In place of calculations or measurements, all entries below give a machine-learned model's estimate of what the named method would yield. Some random noise has been added.

In this work, the binding energy of the complex (neutral pair from neutral constituents, positive means attraction) for vanadium on Si's site next to interstitial C in zinc-blende SiGe (F-43m, an ordered alloy) at the surrogate HSE06 level is about 2.6 eV.
The entry for Ni on Si's site next to interstitial Ru in diamond cubic Si (Fd-3m) records the surrogate HSE06 Eb (neutral defects, positive = bound) as 1.8 eV.
Within surrogate HSE06, the trap binding energy (last interstitial only, all species neutral, positive if trapped) for the Na_i defect held at a vacant site bordered by one P in substitutional positions in diamond-cubic germanium comes to 1.64 eV.
Modelling the Li-Fe pair (Liᵢ–Feᵢ) in Ge with surrogate HSE06, one finds that the E_bind for neutral pair from neutral constituents (energy released on pairing) is about 1.1 eV.
Surrogate HSE06 full dissociation energy (cost of separating the cluster into a vacancy and individual dopants, all neutral) for a vacancy decorated with one Te and three Be on adjacent substitutional sites in α-Ge: 4.7 eV.
Next is a vacancy next to substitutional vanadium in α-germanium, where surrogate HSE06 puts the E_b for neutral defects (energy cost of separating the pair) at about 1.8 eV.
Next is a pair made of a substitutional Be dopant and a substitutional Hf dopant in diamond cubic Si, where surrogate HSE06 puts the E_bind for neutral defects (positive means attraction) at 1.1 eV.
Surrogate HSE06 puts the association energy (positive = bound) for neutral pair from neutral constituents for the F-Ti pair (Fᵢ–Ti_Si) in Si at about 1.7 eV.
Density functional theory with surrogate HSE06 puts the pairing energy (neutral defects, isolated defects minus complex) for Au on Si's site next to interstitial Mn in zinc-blende SiGe (F-43m, an ordered alloy) at 1.8 eV.
Method: surrogate HSE06; property: cumulative binding energy; structure: the InSi3V complex in α-germanium (remark: all defects neutral); value: about 1.2 eV.
With surrogate HSE06, the pair binding energy for neutral defects (positive means attraction) for the C<sub>Ge</sub>-Y<sub>Ge</sub> complex in Ge is about 1.25 eV.
Surrogate HSE06 puts the binding energy (positive if they attract) (between neutral defects) for the Sr_Ge–Pt_Ge center in Ge at 1.8 eV.
Within surrogate HSE06, the binding energy for neutral pair from neutral constituents (energy released on pairing) for Si-site Ru complexed with an interstitial C atom in zincblende SiGe (F-43m, ordered alloy) comes to about 1.45 eV.
Within the surrogate HSE06 approximation, the binding energy E$_b$ (energy cost of separating the pair) for neutral defects for a pair made of a Zn-for-Ge substitution and a Pd interstitial in zincblende GeSi (an ordered alloy) takes the value about 1.5 eV.
